Surrogate-model predictions

Compound  Case  Theory  Remark  Result
β-Ga2O3  F_O-C_i pair  surrogate HSE06  shallow levels aren't counted  ε(+2/+1) − E_V 2.69 eV
ferroelectric orthorhombic HfO2  Cr interstitial beside substitutional Li on the Hf sublattice  ML-predicted HSE06  shallow levels aren't counted  transition level above valence band (+1/0) 1.96 eV
tetragonal SrTiO3  substitutional Y on the Ti sublattice next to Zr substituting for Sr  ML-predicted HSE06  shallow levels aren't counted  E(0/-1) − E_VBM 3.38 eV
α-quartz SiO2  phosphorus at a silicon site paired with tellurium substituting for oxygen  estimated HSE06  shallow levels aren't counted  ε(+3/+2) referenced to the valence band edge 0.16 eV